Machine-learning estimates for materials that may not exist

Crystal; Space group; Theory; Direct contribution to the absorption coefficient at 589 nm [per μm]
Tl4AtBr3; Cmmm; ML-r²SCAN+rVV10 shifted to the HSE06 gap; 0.0
K5NbO5; C2/m; ML-r²SCAN shifted to the HSE06 gap; 0.0
RbCeCl5; C2/c; ML-r²SCAN+rVV10 shifted to the HSE06 gap; 0.0
Sb7O5F11; C2, #5; ML-r²SCAN shifted to the HSE06 gap; 0.0
KNa5Ba3O6; P21/m; ML-r²SCAN+rVV10 shifted to the HSE06 gap; 0.0
CsNa3I4; Cmmm, #65; ML-r²SCAN+rVV10 shifted to the HSE06 gap; 0.0
Cs3Sn2PbI9; Pca21; ML-r²SCAN+rVV10 shifted to the HSE06 gap; 8.7
Ba2SrSn2S7; I4/mmm, #139; ML-r²SCAN shifted to the HSE06 gap; 3.1
Li3CeNp2Te6; P2, #3; ML-r²SCAN shifted to the HSE06 gap; 4.3
C8H15IN6O4Te; P-1, #2; ML-r²SCAN+rVV10 shifted to the HSE06 gap; 0.0
Ba2SrCuMo2F14; C2/c; ML-r²SCAN+U shifted to the HSE06 gap; 0.0
Ga4Ti7O20; C2/m; ML-r²SCAN shifted to the HSE06 gap; 0.0
LiCuZn2Ga2Si6S6; C2/m; ML-r²SCAN+rVV10 shifted to the HSE06 gap; 2.1
Ca6Nb3C8N18; P1, #1; ML-r²SCAN shifted to the HSE06 gap; 2.2
SrIn2BaF8; P2/m, #10; ML-r²SCAN+U+rVV10 shifted to the HSE06 gap; 0.0
K5AmO6; Pmma, #51; ML-r²SCAN shifted to the HSE06 gap; 0.0